# Machine-learning estimates for real and hypothetical materials (not calculations)

When melt-quenched amorphous C10H6N6Ti78 (density 2.350 g/cm³) is calculated with ML-r2SCAN meta-GGA (remark: a learned potential made the glass), the total dielectric constant (electronic + ionic) is 16.4.

We ran ML-r2SCAN meta-GGA on melt-quenched amorphous Ge41In33Se26 (remark: a learned potential made the glass) and found that its total dielectric constant (electronic + ionic) is 27.1.